Estimated by a model fitted to DFT

Task: estimate the ML-estimated HSE result for F migration by the interstitial mechanism in SiO2 (P3221) (α-quartz, charge +1).
Answer: migration barrier 1.54 eV

Task: estimate the ML-predicted HSE result for a beryllium–aluminum defect pair (Be_Si–Al_Si) in Si.
Answer: complex binding energy (energy cost of separating the pair) for Fermi energy at the conduction band edge -1.14 eV

Q: What does ML-estimated HSE give for an oxygen–lanthanum defect pair (O_i–La_Hf) in polar orthorhombic HfO2 (Pca21) (remark: shallow levels aren't counted)?
A: The trap level Et − Ev (+/2+) is 0.61 eV.

Q: What does estimated HSE give for Ge on Zr's site next to interstitial Ni in monoclinic ZrO2 (P21/c) (remark: shallow levels aren't counted)?
A: The trap level Et − Ev (2+/3+) is 0.91 eV.

Q: What does estimated HSE give for a phosphorus–beryllium defect pair (P_Ga–Be_Ga) in beta-Ga2O3 (C2/m) (remark: shallow levels aren't counted)?
A: The trap level Et − Ev (+/2+) is 0.5 eV.

Q: What does ML-estimated HSE give for a manganese–indium defect pair (Mn_Al–In_Al) in AlN?
A: The complex binding energy (energy cost of separating the pair) for (In_Al-Mn_Al)^2+ formed from In_Al^0 + Mn_Al^2+ is 0.02 eV.

Q: What does estimated HSE give for As on O's site next to Hf on La's site in hexagonal La2O3 (P-3m1) (remark: shallow levels aren't counted)?
A: The trap depth Ec − Et (0/+) is 2.82 eV.

Task: estimate the ML-predicted HSE result for S on Ge's site next to interstitial Ni in diamond-cubic Ge (Fd-3m) (remark: shallow levels aren't counted).
Answer: trap level Et − Ev (0/+) 0.25 eV